Estimated by a model fitted to DFT

We ran estimated HSE06 on Sn on Hf's site next to Ti on Hf's site in HfO2 [Pca21] (remark: shallow levels aren't counted) and found that its (-/3-) level relative to the valence band maximum is 4.73 eV.
We ran surrogate HSE06 on Cd on Al's site next to Ti on Al's site in θ-Al2O3 [C2/m] (remark: shallow levels aren't counted) and found that its (0/-) level relative to the valence band maximum is 4.25 eV.
We ran ML-HSE06 on a defect pair of N at an interstitial site and O-site N in α-quartz SiO2 (remark: shallow levels aren't counted) and found that its (+/0) level relative to the valence band maximum is 2.74 eV.
When a defect pair of C-site vanadium and C-site F in 4H-SiC is calculated with estimated HSE06 (remark: shallow levels aren't counted), the (2+/+) level relative to the valence band maximum is 1.55 eV.
When Na on Al's site next to Zr on Al's site in wurtzite AlN [P63mc] is calculated with ML-estimated HSE06 (remark: shallow levels aren't counted), the (-/2-) level relative to the valence band maximum is 5.57 eV.
When a defect pair of Zr-site K and Zr-site Al in monoclinic ZrO2 [P21/c] is calculated with ML-predicted HSE06 (remark: shallow levels aren't counted), the (-/2-) level relative to the valence band maximum is 1.31 eV.
We ran surrogate HSE06 on a defect pair of O-site P and Ga-site Hf in beta-Ga2O3 [C2/m] (remark: shallow levels aren't counted) and found that its (4+/2+) level relative to the valence band maximum is 1.42 eV.
We ran ML-HSE06 on a defect pair of N-site C and Ga-site Ag in α-GaN (remark: shallow levels aren't counted) and found that its (2+/+) level relative to the valence band maximum is 1.04 eV.